crystal & symmetry & method & result \\
\hline
Hg2 Pb1 S3 & P$\bar{3}$m1 & ML-r2SCAN+rVV10 & E-modulus 48.2 GPa \\
Bi2 Cl3 N1 & C2/m & ML-r2SCAN & second-order elastic constant C$_{44}$ 12.6 GPa \\